- FeRb₂F₅ (space group Pnma): ML-r2SCAN+U (remark: without LO-TO splitting) top optical phonon 555 cm-1